Neural-network predictions (not simulated directly)

C10H15N3OS [P-1], neutral carbon vacancy, at the C-rich extreme
functional: ML-r²SCAN
formation energy: 0.17 eV

SrLa3In2P5S3 [P3], neutral sulfur vacancy, at the S-rich extreme
functional: ML-r²SCAN+rVV10
formation energy: 4.77 eV

Co3GaC [Pm-3m], neutral carbon vacancy, at the C-rich extreme
functional: ML-r²SCAN
formation energy: -0.30 eV

Hf4WZn3 [P4/mmm], neutral Hf vacancy, Hf-rich
functional: ML-r²SCAN
formation energy: 2.49 eV

Ta7PS13 [P6_3], neutral phosphorus vacancy, at the P-rich extreme
functional: ML-r²SCAN
formation energy: 1.40 eV

YFe6Ga6 [Immm], neutral yttrium vacancy, at the Y-rich extreme
functional: ML-r²SCAN
formation energy: 3.42 eV

In24Co3NiSn8 [Amm2], neutral indium vacancy, at the In-rich extreme
functional: ML-r²SCAN
formation energy: 0.15 eV

Cs2RbVOF5 [I4mm], neutral fluorine vacancy, at the F-rich extreme
functional: ML-r²SCAN+U
formation energy: 5.12 eV